Machine-learning estimates, not calculations

Crystal  Symmetry  System  Theory  Remark  Result
HfZrO4  Pc  complex of a barium atom occupying a hafnium site and an extra, interstitial potassium atom, an ordered alloy  ML-HSE06  shallow levels aren't counted  location of ε(+1/-1) above the valence band edge 1.38 eV
α-quartz SiO2  -  Cu_Si-Sb_Si pair  surrogate HSE06  -  fixed-charge binding energy for Cu_Si(-2) + Sb_Si(0) → Cu_Si–Sb_Si(-2) 2.63 eV